Predictions of a model fitted to DFT for possibly hypothetical materials:

Calculations on the LaLuO3/Sr0.5Pb0.5Sn0.5Ge0.5O3 heterojunction, coherently strained to (001)-oriented PbHfO3 with an ML model of a dielectric-dependent hybrid+SOC (remark: this method failed a lab check) yield a valence band offset ΔE_v (positive if lower in Sr0.5Pb0.5Sn0.5Ge0.5O3) of 0.0 eV.